Task: estimate the ML-r2SCAN with HSE06 band edges result for TiRu on silicon(100), with N segregation (remark: this method failed a lab check).
Answer: Schottky barrier Φ<sub>n</sub> 0.42 eV

Task: estimate the ML-r2SCAN with HSE06 band edges result for Ti<sub>3</sub>Au on 6H-SiC(000-1) (remark: this method failed a lab check).
Answer: Schottky barrier Φ<sub>n</sub> 0.80 eV

Task: estimate the ML-r2SCAN with HSE06 band edges result for iron platinum on germanium(100) (remark: this method failed a lab check).
Answer: Schottky barrier Φ<sub>n</sub> 0.62 eV

Q: What does ML-r2SCAN with HSE06 band edges give for dinickel phosphide on InAlAs<sub>2</sub>(001) (remark: this method failed a lab check)?
A: The Schottky barrier Φ<sub>n</sub> is 0.66 eV.

Q: What does ML-r2SCAN with HSE06 band edges give for Zr<sub>2</sub>Ga on cadmium telluride (110) (remark: this method failed a lab check)?
A: The Schottky barrier Φ<sub>n</sub> is -0.07 eV.

Task: estimate the ML-r2SCAN with HSE06 band edges result for ScSb on AlSb(001) (remark: this method failed a lab check).
Answer: Schottky barrier Φ<sub>n</sub> 0.95 eV

Q: What does ML-r2SCAN with HSE06 band edges give for VSn<sub>2</sub> on H-terminated diamond(111) (remark: this method failed a lab check)?
A: The Schottky barrier Φ<sub>n</sub> is 4.82 eV.

Q: What does ML-r2SCAN with HSE06 band edges give for Ti<sub>3</sub>Ir on diamond(100) (remark: this method failed a lab check)?
A: The Schottky barrier Φ<sub>n</sub> is 3.74 eV.

Q: What does ML-r2SCAN with HSE06 band edges give for pentavanadium trisilicide on InGaAs<sub>2</sub>(001) (remark: this method failed a lab check)?
A: The Schottky barrier Φ<sub>n</sub> is -0.05 eV.

Q: What does ML-r2SCAN with HSE06 band edges give for Zr<sub>3</sub>In on aluminum antimonide (001) (remark: this method failed a lab check)?
A: The Schottky barrier Φ<sub>n</sub> is 0.87 eV.

Task: estimate the ML-r2SCAN with HSE06 band edges result for ScNiGa<sub>2</sub> on Ga<sub>2</sub>AsP(001) (remark: this method failed a lab check).
Answer: Schottky barrier Φ<sub>n</sub> 0.82 eV

Task: estimate the ML-r2SCAN with HSE06 band edges result for PdAs2 on GaAs(110) (remark: this method failed a lab check).
Answer: Schottky barrier Φ<sub>n</sub> 0.80 eV